Approximate values: calculated results with some random noise added.

For a complex of a substitutional Te atom and a substitutional Te atom in diamond cubic Si (Fd-3m), we find the approximate hybrid DFT (HSE06) charge-state transition level (+/0) under the CBM to be -0.5 eV.
In this work, the conduction band offset ΔEc (positive if lower in GaSb) for the junction between GaSb and In0.1875Al0.5Ga0.3125As0.625Sb0.375 grown on GaSb(001) at the approximate HSE06 + spin-orbit coupling level is -0.21 eV.
The approximate hybrid DFT (HSE06) data give the pairing energy (positive means attraction) for neutral defects for Al on Zn's site next to N on Te's site in ZnTe (F-43m) as about 3.16 eV.
Checked the approximate dielectric-dependent hybrid + spin-orbit coupling conduction band offset ΔEc (positive if lower in YInO3) for the junction between YInO3 and PbHfO3 grown on NdScO3(001) (remark: this method failed a lab check: barrier for electrons) and got about -1.11 eV.
The approximate DFT (r2SCAN) energy to transfer the dopant from the AlN interior to the interface for substitutional C on the N site at the AlN/GaN(0001) interface (2.85×10¹⁴ per cm²) is -1.18 eV.
Within the approximate hybrid DFT (HSE06) approximation, the solute energy difference (germanium interior minus silicon interior) for C in place of Ge or Si at the interface of Ge on Si(110) (1.59×10¹⁴ per cm²) takes the value 0.13 eV.
For the migration barrier in all three dimensions for W migration by the interstitial mechanism in CaF2 (Fm-3m, fluorite-type, charge +2) (remark: 4 of the search's elastic bands or relaxations gave no result, which could hide a lower path; r2SCAN's barrier changed by -0.58 eV from the smaller supercell to the larger, so it may not be converged in the cell's size; The program warned of excitonic_instability at the lowest form or on the highest hop, so an electronic state may not be the lowest; At the highest saddle the closed shell isn't the lowest electronic state), the approximate hybrid DFT (HSE06) value is 3.36 eV.
As for the junction between Al0.8125Ga0.1875Sb and AlAs0.3125Sb0.6875 grown on InAs(001), the valence band offset ΔEv (positive if lower in AlAs0.3125Sb0.6875) with approximate HSE06 + spin-orbit coupling comes out at 0.37 eV.
The hole Schottky barrier that approximate r2SCAN with HSE06 band edges assigns to the interface between largely disordered Pb3Nb and a-Al2O3, with 2 interfacial O atoms per nm² (remark: a learned potential made the glass; doubtful) is 3.7 eV.
Using approximate DFT (r2SCAN), we find that the segregation energy per defect for a (10-12) grain boundary in Ru with O substituted at the large-volume site is -0.5 eV.
Within approximate hybrid DFT (HSE06), the migration energy barrier along the [0 0 1] direction for Ag migration by the interstitial mechanism in Si3N4 (P63/m, β-phase, charge +1) comes to 0.1 eV.
What does approximate hybrid DFT (HSE06) give for the pairing energy (positive means attraction) for neutral defects of N on B's site next to Si on B's site in h-BN (P63/mmc) (remark: the host may rearrange around N_B–Si_B(0))? about 0.55 eV.
With exchange and correlation described by approximate DFT (r2SCAN), the metastable charge-state transition level (2+/+) referenced to the VBM for a complex of a Ga substitutional on Al and the O vacancy in theta-Al2O3 (remark: Ga_Al–v_O(+2) has rearranged away from the named sites) is about 1.7 eV.
Within approximate r2SCAN+rVV10 with HSE06 band edges, the valence band offset ΔEv (positive if lower in arsenene) for the arsenene/WSi2N4 vdW heterojunction (remark: this method failed a lab check: barrier for holes) comes to -0.26 eV.
